Estimates for ideal, clean interfaces

- YPd₃(111) on top of PbS(100): ML-r2SCAN+rVV10 (remark: this method failed a lab check: work of separation) W_sep 1.68 J m⁻²
- MnPt(110) on top of Pt₃Si(101̄): ML-r2SCAN+rVV10 W_sep 3.34 J m⁻²
- AgIn₅Se₈(001) on top of GaAs(100): ML-r2SCAN+rVV10 W_sep 1.04 J m⁻²
- VNi₃(001) on top of TbZn(110): ML-r2SCAN+rVV10 W_sep 3.63 J m⁻²
- ScSi(111) on top of BaPdS₂(010): ML-r2SCAN+rVV10 (remark: this method failed a lab check: work of separation) W_sep 0.99 J m⁻²
- Pd(111) on top of Fe₃Al₂Si₄(021): ML-r2SCAN+rVV10 W_sep 4.48 J m⁻²
- CoPt(101) on top of NbRu(111): ML-r2SCAN+rVV10 W_sep 4.41 J m⁻²
- TeO₂(100) on top of NbBO₄(110): ML-r2SCAN+rVV10 W_sep 0.19 J m⁻²
- Ce(001) on V-ended VB2(0001) (aluminium diboride structure): ML-r2SCAN+rVV10 (remark: this method has passed no lab check, and failed one on pairs that react) W_sep 3.18 J m⁻²
- R-3m LiCoO2(0001) on Immm Na2PtO2(011): ML-r2SCAN+rVV10 W_sep 1.72 J m⁻²
- Ru₇B₃(112̄0) on top of Lu(0001): ML-r2SCAN+rVV10 W_sep 4.9 J m⁻²
- ScAlN₂(110) [wurtzite (10-10)] on top of NaInSe₂(101̄4): ML-r2SCAN+rVV10 W_sep 0.83 J m⁻²
- Fm-3m Au(100) on P-3m1 CaZn2As2(10-11): ML-r2SCAN+rVV10 (remark: this method failed a lab check: work of separation) W_sep 1.27 J m⁻²
- Ag(110) on top of Pb₂ZrTiO₆(110) [perovskite (100)]: ML-r2SCAN+rVV10 (remark: this method failed a lab check: work of separation) W_sep 1 J m⁻²
- NdCd(110) on top of MgF₂(100): ML-r2SCAN+rVV10 (remark: this method failed a lab check: work of separation) W_sep 0.67 J m⁻²
- Sn(100) on top of AlGaAs₂(100) [zincblende (110)]: ML-r2SCAN+rVV10 (remark: this method failed a lab check: work of separation) W_sep 0.82 J m⁻²
- Cmcm Fe3Al2Si4(010) on Pm-3m RuAl(100): ML-r2SCAN+rVV10 W_sep 6.4 J m⁻²
- Ti₈C₅(011̄5) on top of MgMoN₂(101̄0): ML-r2SCAN+rVV10 (remark: this method failed a lab check: work of separation) W_sep 4.75 J m⁻²
- Ti₂AlN(0001) on top of LuMg(111): ML-r2SCAN+rVV10 W_sep 2.79 J m⁻²
- Lu(101̄0) on top of Nb₅N₆(101̄2): ML-r2SCAN+rVV10 W_sep 4.09 J m⁻²
- P63/mmc CaIn2P2(0001) on R-3m RbNdS2(0001): ML-r2SCAN+rVV10 W_sep 0.33 J m⁻²
- Cr₅B₃(101) on top of Co₂FeAl(100): ML-r2SCAN+rVV10 W_sep 5 J m⁻²
- TaB₂(0001) on top of Cu₂CdGeTe₄(103): ML-r2SCAN+rVV10 (remark: this method failed a lab check: work of separation) W_sep 3.02 J m⁻²
- PtSi(101) on top of Ba₂PbO₄(110): ML-r2SCAN+rVV10 (remark: this method failed a lab check: work of separation) W_sep 1.81 J m⁻²
- Ti₂GaN(0001) on top of Pt₂B(101̄0): ML-r2SCAN+rVV10 W_sep 5.64 J m⁻²
- TiO₂(101) (P4₂/mnm) on top of Na₂Se(111): ML-r2SCAN+rVV10 W_sep 0.43 J m⁻²
- monoclinic HfZrO₄(102̄) [ferroelectric hafnia (210)] on top of CaPtF₆(011̄2): ML-r2SCAN+rVV10 W_sep 1.01 J m⁻²
- Ni₃B(010) on top of PdCu₃(110): ML-r2SCAN+rVV10 W_sep 4.1 J m⁻²
- NiMnSb(110) on top of KMgF₃(100): ML-r2SCAN+rVV10 (remark: this method failed a lab check: work of separation) W_sep 0.55 J m⁻²
- PmPo(100) on top of YCu₅(0001): ML-r2SCAN+rVV10 W_sep 1.86 J m⁻²
- P42/mnm ZnF2(100) on I-4 InPS4(100): ML-r2SCAN+rVV10 W_sep 0.53 J m⁻²
- I41md NbAs(101) on Fm-3m RbCl(100): ML-r2SCAN+rVV10 (remark: this method failed a lab check: work of separation) W_sep 0.37 J m⁻²